These calculated values have been blurred a little, so none is exact

Crystal	Symmetry	Case	Theory	Remark	Result
bulk 2H-WS2	-	Ca hopping between interstitial positions, q = +2	approximate r²SCAN	r2SCAN's barrier changed by -0.29 eV from the smaller supercell to the larger, so it may not be converged in the cell's size	(0 0 1) in-plane migration barrier 1.28 eV
bixbyite Sc2O3	-	As hopping between interstitial positions, q = -1	approximate HSE	-	migration energy (Em) for three-dimensional transport 1.45 eV
rutile GeO2	-	W hopping between interstitial positions, q = +3, unpaired electrons: 1	approximate r²SCAN	-	Em along [0 0 1] 2.43 eV
ZnO	-	Hf hopping between interstitial positions, q = +4	approximate HSE	-	(0 0 1) in-plane migration barrier 1.67 eV
Si	-	S hopping between interstitial positions, q = 0	approximate r²SCAN	-	migration energy (Em) for three-dimensional transport 1.49 eV
rhombohedral YOF	-	Na hopping between interstitial positions, q = +1	approximate HSE	-	(0 0 1) in-plane migration barrier 3.37 eV
HfO2	P21/c	As migration by the interstitial mechanism, monoclinic, charge +3	approximate HSE	-	Em along [1 0 1] 3.38 eV
In2O3	Ia-3	Fe migration by the vacancy mechanism, bixbyite, on In's site, paired with a vacancy of In, charge -3, unpaired electrons: 5	approximate r²SCAN	-	migration energy (Em) for three-dimensional transport 2.13 eV